SrSn (111) contact on PbF$_2$ (111)
functional: ML-r²SCAN+rVV10 with HSE06 band edges
remark: this method failed a lab check
φ$_{Bn}$: 1.17 eV

MoB$_2$O$_6$ (C2)
functional: ML-r²SCAN+U
compression modulus: 39.7 GPa

CH$_3$O$_3$PSn (P2$_1$/c)
functional: ML-r²SCAN
compression modulus: 13.9 GPa

Na$_8$SiGe$_3$Te$_4$S$_{24}$ (Cm), (110) surface plane, from the bulk band edges
functional: ML-r²SCAN
ionization potential: 5.68 eV

Rb-Ba-Rh-Au compound Rb$_8$Ba$_4$Rh$_3$Au$_6$ (R-3m)
functional: ML-r²SCAN
shear modulus G: 6.4 GPa

Lu-Sn-Ir-Au compound Lu$_3$Sn$_3$IrAu$_8$ (P-3m1)
functional: ML-r²SCAN+rVV10
estimated bandgap energy: 0.00 eV

Ca (Im-3m), dilute Sc solute
functional: ML-r²SCAN
heat of solution with respect to the pure elemental solute: 0.87 eV

Sc-Ru-Al compound ScRuAl (P-6m2), neutral missing ruthenium atom, in the ruthenium-rich limit
functional: ML-r²SCAN
defect formation energy: 1.21 eV

lithium lanthanum phosphide (Li$_3$LaP$_2$) (P-3m1)
functional: ML-r²SCAN
r2SCAN electronic dielectric constant: 10.0

ZrRu on AlSb(110)
functional: ML-r²SCAN
interfacial energy: 0.65 J m⁻²

Mo, dilute limit of Cu doping
functional: ML-r²SCAN
heat of solution with respect to the pure elemental solute: 1.12 eV

crystalline CoSn electrode on a-ZrO$_2$
functional: ML-r²SCAN
remark: a learned potential made the glass
rigid work of separation: 0.61 J m⁻²

magnesium molybdenum oxide (MgMoO$_4$) (P-1), (110) surface plane
functional: ML-r²SCAN
surface energy σ: 0.46 J m⁻²

Mg3CdSO3 (P63mc)
functional: ML-r²SCANh
static dielectric constant κ: 7.0

amorphous Si54Al37Y9 oxide
functional: ML-r²SCAN+rVV10
remark: a learned potential made the glass
formation energy: -3.12 eV/atom

Cs-Ho-Al-Ga compound CsHo$_2$Al$_2$Ga$_2$ (P2$_1$/m), (201) surface plane
functional: ML-r²SCAN
work function: 2.91 eV

ScZn$_2$Co$_{12}$Sn$_4$Ru$_6$ (P4mm)
functional: ML-r²SCAN
compression modulus: 181 GPa

aluminum titanium nitride (Al$_2$Ti$_4$N$_3$) (P-3m1)
functional: ML-r²SCAN
formation enthalpy: -1.42 eV/atom

WTiGeO$_6$ (P4$_2$nm)
functional: ML-HSE06
optical permittivity ε$_{opt}$: 5.94

FrRb2BS3 (I212121)
functional: ML-HSE06
estimated bandgap energy: 3.52 eV

(NH$_4$)$_3$Sn$_2$(SO$_4$)F$_9$·2H$_2$O (C2/m)
functional: ML-HSE06
estimated bandgap energy: 6.15 eV

BaHf$_{0.75}$Ti$_{0.25}$O$_3$/PbSnO$_3$ on a (001) SrTiO$_3$ substrate
functional: an ML model of a dielectric-dependent hybrid + SOC
remark: this method failed a lab check
conduction band discontinuity ΔE$_c$ (positive if higher in PbSnO$_3$): -0.64 eV

BiAlO$_3$ (11-20) grown on Bi$_2$GeO$_5$ (100)
functional: ML-r²SCAN+rVV10 with HSE06 band edges
valence band discontinuity ΔE$_v$ (positive if higher in BiAlO$_3$): 0.27 eV

In0.375Ga0.625As/In0.4375Al0.5625As0.1875P0.8125 on In0.375Ga0.625As(001)
functional: ML-HSE06 + SOC
remark: this method failed a lab check
conduction band discontinuity ΔE$_c$ (positive if higher in In$_{0.4375}$Al$_{0.5625}$As$_{0.1875}$P$_{0.8125}$): 0.58 eV

Ca(NH$_3$)$_2$Cl$_2$ (Imma)
functional: ML-r²SCAN+rVV10
remark: without LO-TO splitting
highest-frequency Γ mode without LO–TO splitting: 3664 cm^-1

FeAsO$_4$ (C222$_1$)
functional: ML-r²SCAN, quasi-harmonic to first order
direction-averaged linear expansion coefficient α$_L$(300 K) computed with the r2SCAN functional: 11.8 ×10⁻⁶ K⁻¹

CaRu$_3$P$_4$O$_{12}$ (P1)
functional: ML-r²SCAN+U and HSE06
optical permittivity ε$_{opt}$: 3.75

yttrium vanadium oxide (Y$_2$V$_4$O$_9$) (C2/m)
functional: ML-r²SCAN+U and HSE06
optical permittivity ε$_{opt}$: 4.86

Pt (001) coating on HfN (110)
functional: ML-r²SCAN+rVV10
remark: this method failed a lab check
interface separation energy: 4.72 J m⁻²

amorphous Si48Ba46La6 oxynitride with 13% N
functional: ML-r²SCAN+rVV10
remark: a learned potential made the glass
mass density ρ$_m$: 4.48 g/cm³

CuSO$_4$ (Pban)
functional: ML-r²SCAN+rVV10
effective mass of electrons: 10.7 m_e

tantalum copper boride (TaCuB$_3$) (Cmcm)
functional: ML-r²SCAN
estimated bandgap energy: 0.00 eV